Estimated by a model fitted to DFT

film of Ce(111) on TiO2-terminated SrTiO3(001) (cubic perovskite structure)
functional: surrogate r²SCAN+rVV10
remark: this method failed a lab check: a work of adhesion's change between two substrates
work of separation W_sep: 2.4 J m⁻²

Cmc21 WP2(111) on Fm-3m TiN(100)
functional: surrogate r²SCAN+rVV10
work of separation W_sep: 1.8 J m⁻²

La10Si8O3(10-10)/WSi2(001) interface
functional: surrogate r²SCAN+rVV10
work of separation W_sep: 2.4 J m⁻²

TiSi(110)/Zr2InN(10-10) interface
functional: surrogate r²SCAN+rVV10
work of separation W_sep: 1.7 J m⁻²

P63/mmc Zn(0001) on Pm-3m HoHg(100)
functional: surrogate r²SCAN+rVV10
work of separation W_sep: 2.2 J m⁻²

Pt2Ge(10-10)/Ir(111) interface
functional: surrogate r²SCAN+rVV10
work of separation W_sep: 3.8 J m⁻²

MgPd(111)/Ru(0001) interface
functional: surrogate r²SCAN+rVV10
work of separation W_sep: 3.2 J m⁻²

Si3Ge(112) [diamond structure (110)]/Rb2S(110) interface
functional: surrogate r²SCAN+rVV10
work of separation W_sep: 0.9 J m⁻²

Ba(110) on SrF2(111) (fluorite structure)
functional: surrogate r²SCAN+rVV10
remark: this method failed a lab check: a work of adhesion's change between two substrates
work of separation W_sep: 0.4 J m⁻²

Ta4N5(100)/TaAs2(20-1) interface
functional: surrogate r²SCAN+rVV10
work of separation W_sep: 2.1 J m⁻²

bcc W(100)/Ca3SnO(100) interface
functional: surrogate r²SCAN+rVV10
remark: this method failed a lab check: work of separation
work of separation W_sep: 1.5 J m⁻²

Al(100)/LaRh(111) interface
functional: surrogate r²SCAN+rVV10
work of separation W_sep: 2.5 J m⁻²